Estimated by a model fitted to DFT

With ML-predicted HSE06, we obtain for Al on Si's site next to interstitial Li in alpha-quartz SiO2 [P3221] (remark: shallow levels aren't counted) a (+1/0) charge transition level above the VBM of 0.31 eV. With ML-estimated HSE06, we obtain for B on Ge's site next to S on Si's site in zinc-blende SiGe [F-43m] (an ordered alloy) (remark: shallow levels aren't counted) a (+1/0) charge transition level above the VBM of 0.7 eV. Calculations on Bi on Si's site next to interstitial Na in diamond cubic Si [Fd-3m] with ML-estimated HSE06 (remark: shallow levels aren't counted) yield a (+1/0) charge transition level above the VBM of 0.95 eV. With ML-HSE06, we obtain for Ga on P's site next to Sn on In's site in zinc-blende InP [F-43m] (remark: shallow levels aren't counted) a (+1/0) charge transition level above the VBM of 0.47 eV. With ML-estimated HSE06, we obtain for a defect pair of Be replacing Ce and F replacing O in ceria (CeO2) [Fm-3m, No. 225] (remark: shallow levels aren't counted) a (+2/+1) charge transition level above the VBM of 0.72 eV. Calculations on Hf on Zn's site next to Lu on Zn's site in zinc-blende ZnS [F-43m] with ML-HSE06 (remark: shallow levels aren't counted) yield a (+2/+1) charge transition level above the VBM of 2.04 eV. With surrogate HSE06, we obtain for a defect pair of Fe replacing Al and Ta replacing Al in alpha-Al2O3 (remark: shallow levels aren't counted) a (0/−1) charge transition level above the VBM of 6.26 eV. With ML-estimated HSE06, we obtain for F on N's site next to interstitial Fe in wurtzite GaN [P63mc] (remark: shallow levels aren't counted) a (+2/+1) charge transition level above the VBM of 2.38 eV. Calculations on a defect pair of Zr replacing Si and H at an interstitial site in 4H-CSi [P63mc, No. 186] with ML-HSE06 (remark: shallow levels aren't counted) yield a (+1/−1) charge transition level above the VBM of 1.86 eV. Calculations on Ca on Ga's site next to a vacancy of Ga in zinc-blende GaAs [F-43m] with ML-estimated HSE06 (remark: shallow levels aren't counted) yield a (0/−1) charge transition level above the VBM of 0.42 eV. Calculations on a defect pair of Na replacing Si and Sc replacing Si in hafnon (HfO4Si) with ML-estimated HSE06 (remark: shallow levels aren't counted) yield a (0/−1) charge transition level above the VBM of 1.49 eV. Calculations on a defect pair of Al replacing Zn and Be at an interstitial site in TeZn with ML-predicted HSE06 (remark: shallow levels aren't counted) yield a (+3/+1) charge transition level above the VBM of 0.92 eV. With ML-HSE06, we obtain for interstitial Be next to interstitial K in MgO [Fm-3m] (remark: shallow levels aren't counted) a (+1/0) charge transition level above the VBM of 6.46 eV. Calculations on a vacancy of N next to interstitial Cr in beta-Si3N4 [P63/m] with ML-predicted HSE06 (remark: shallow levels aren't counted) yield a (+1/0) charge transition level above the VBM of 2.26 eV. Calculations on a defect pair of Cl replacing O and P replacing O in rutile O2Sn with surrogate HSE06 (remark: shallow levels aren't counted) yield a (+4/+2) charge transition level above the VBM of 1.22 eV. Calculations on a defect pair of O replacing As and the Al vacancy in AlAs with estimated HSE06 (remark: shallow levels aren't counted) yield a (−1/−2) charge transition level above the VBM of 1.13 eV. With estimated HSE06, we obtain for a defect pair of Na replacing Al and O replacing N in AlN (remark: shallow levels aren't counted) a (+1/0) charge transition level above the VBM of 0.65 eV. Calculations on interstitial Cr next to interstitial H in 2H-MoS2 [P63/mmc] with estimated HSE06 (remark: shallow levels aren't counted) yield a (+1/0) charge transition level above the VBM of 1.29 eV. With estimated HSE06, we obtain for a defect pair of As replacing Zn and N replacing O in GaInO4Zn [P2/m, No. 10] (ordered arrangement of the alloy atoms) (remark: shallow levels aren't counted) a (+1/0) charge transition level above the VBM of 2.48 eV. With ML-predicted HSE06, we obtain for a defect pair of Ti replacing Ga and H at an interstitial site in GaP (remark: shallow levels aren't counted) a (+1/0) charge transition level above the VBM of 0.81 eV. With ML-estimated HSE06, we obtain for As on O's site next to Cu on Zr's site in ZrSiO4 [I41/amd] (remark: shallow levels aren't counted) a (−1/−2) charge transition level above the VBM of 3.26 eV. Calculations on Zr on Zn's site next to interstitial H in wurtzite ZnO [P63mc] with ML-estimated HSE06 (remark: shallow levels aren't counted) yield a (+3/+1) charge transition level above the VBM of 2.26 eV. Calculations on a defect pair of Mg replacing Ti and P replacing O in antiferrodistortive O3SrTi with surrogate HSE06 (remark: shallow levels aren't counted) yield a (+1/−1) charge transition level above the VBM of 2.12 eV. Calculations on a defect pair of N replacing O and Ti replacing Sc in cubic O3Sc2 with ML-HSE06 (remark: shallow levels aren't counted) yield a (0/−1) charge transition level above the VBM of 4.55 eV.